Estimated by a model fitted to DFT

| Compound | Symmetry | Case | Theory | Result |
|---|---|---|---|---|
| bixbyite In2O3 | Ia-3 | nearest-neighbor pair of W in place of one In atom and Ca at an In site | ML-predicted HSE06 | fixed-charge binding energy (q = +2) 1.35 eV |
| InGaZnO4 | P2/m | Be_i-F_i complex, an ordered alloy | ML-predicted HSE06 | pair binding energy at total charge +2 0.47 eV |
| Hf0.5Zr0.5O2 in hafnia's polar orthorhombic form, with Hf and Zr in alternate (001) planes | - | Sc on the Zr site next to Se substituting for O | estimated HSE06 | binding energy at E_F = the conduction band's bottom 0.07 eV |
| bulk 2H-MoS2 | - | W replacing a Mo atom beside Ti at a Mo site | ML-HSE06 | defect-pair binding energy for Ti_Mo(0) + W_Mo(0) → Ti_Mo–W_Mo(0) -0.13 eV |
| c-Si | - | single Cu interstitial paired with substitutional Au on the Si site at nearest-neighbour distance | estimated HSE06 | complex binding energy for total charge -1 1.16 eV |
| C | Fd-3m | interstitial Na next to interstitial vanadium (V, which isn't a vacancy) | ML-predicted HSE06 hybrid DFT | binding energy (positive if they attract) (Na_i(+1) + vanadium_i(+2) → Na_i–vanadium_i(+3)) -1.23 eV |
| B4 ZnO | - | Si on Zn's site next to interstitial Li | estimated HSE06 | binding energy associated with Si_Zn(+2) + Li_i(+1) → Si_Zn–Li_i(+3) -1.03 eV |
| 4H-SiC | P63mc | Ti_C-H_i complex | ML-HSE06 | defect-pair binding energy for Ti_C(0) + H_i(-1) → Ti_C–H_i(-1) 0.73 eV |
| beta-Ga2O3 | C2/m | Se on the O sublattice in the first coordination shell of Te on the O sublattice | ML-estimated HSE06 | fixed-charge binding energy (q = +2) 0.72 eV |
| monoclinic ZrO2 | - | nearest-neighbour pair of the Be_i defect and Ta at a site normally held by Zr | surrogate HSE06 | energy gain upon Ta_Zr(0) + Be_i(-1) → Ta_Zr–Be_i(-1) 0.49 eV |
| zinc-blende GaAs | F-43m | Ti_Ga substitutional defect and the V_As defect side by side | ML-HSE06 | complex binding energy with E_F at the conduction band's bottom 0.8 eV |
| polar orthorhombic HfO2 | - | Fe at an interstitial site in the first coordination shell of Ca on the Hf sublattice | ML-predicted HSE06 | charge-conserving binding energy for Ca_Hf(-2) + Fe_i(+3) → Ca_Hf–Fe_i(+1) 1.69 eV |